Surrogate-model predictions

With estimated hybrid DFT (HSE06), we obtain for a H–Zr defect pair (H(i)–Zr(Hf)) in monoclinic HfO2 [P21/c, no. 14] (remark: shallow levels aren't counted) a (+/-) thermodynamic transition level above the valence band edge of 4 eV.
With surrogate hybrid DFT (HSE06), we obtain for a Nb–Mn defect pair (Nb(Al)–Mn(Al)) in wurtzite AlN [P63mc, no. 186] (remark: shallow levels aren't counted) a (-/2-) thermodynamic transition level above the valence band edge of 5.48 eV.
With ML-predicted hybrid DFT (HSE06), we obtain for a Sr–C defect pair (Sr(La)–C(O)) in hexagonal La2O3 [P-3m1, no. 164] (remark: shallow levels aren't counted) a (0/-) thermodynamic transition level above the valence band edge of 3.22 eV.
Calculations on a F–B defect pair (F(C)–B(Si)) in 4H-SiC with ML-hybrid DFT (HSE06) (remark: shallow levels aren't counted) yield a (+/0) thermodynamic transition level above the valence band edge of 1.9 eV.
With ML-predicted hybrid DFT (HSE06), we obtain for an Y–Be defect pair (Y(Zr)–Be(Hf)) in ordered Hf0.5Zr0.5O2 [Pc, no. 7] (long-range-ordered alloy) (remark: shallow levels aren't counted) a (-/3-) thermodynamic transition level above the valence band edge of 1.78 eV.
Calculations on a Na–Ba defect pair (Na(Zn)–Ba(In)) in indium gallium zinc oxide (InGaZnO4) [P2/m, no. 10] (long-range-ordered alloy) with ML-estimated hybrid DFT (HSE06) (remark: shallow levels aren't counted) yield a (+/0) thermodynamic transition level above the valence band edge of 0.24 eV.
Calculations on a Mo–Hf defect pair (Mo(Be)–Hf(Be)) in wurtzite BeO [P63mc, no. 186] with ML-predicted hybrid DFT (HSE06) (remark: shallow levels aren't counted) yield a (3+/2+) thermodynamic transition level above the valence band edge of 3.8 eV.
Calculations on a vacancy–Sn defect pair (V(Si)–Sn(Si)) in β-Si3N4 [P63/m, no. 176] with ML-predicted hybrid DFT (HSE06) (remark: shallow levels aren't counted) yield a (+/0) thermodynamic transition level above the valence band edge of 0.38 eV.
Calculations on a N–Al defect pair (N(i)–Al(W)) in 2H-WS2 [P63/mmc, no. 194] with estimated hybrid DFT (HSE06) (remark: shallow levels aren't counted) yield a (0/2-) thermodynamic transition level above the valence band edge of 0.47 eV.
Calculations on a Sc–S defect pair (Sc(Si)–S(O)) in alpha-quartz SiO2 [P3221, no. 154] with surrogate hybrid DFT (HSE06) (remark: shallow levels aren't counted) yield a (2+/+) thermodynamic transition level above the valence band edge of 1.4 eV.
Calculations on interstitial Cu next to interstitial Fe in zinc-blende SiGe [F-43m] (an ordered alloy) with estimated hybrid DFT (HSE06) (remark: shallow levels aren't counted) yield a (0/-) thermodynamic transition level above the valence band edge of 0.96 eV.
Calculations on a C–Li defect pair (C(i)–Li(Ga)) in cubic GaSb with ML-estimated hybrid DFT (HSE06) (remark: shallow levels aren't counted) yield a (0/2-) thermodynamic transition level above the valence band edge of 0.56 eV.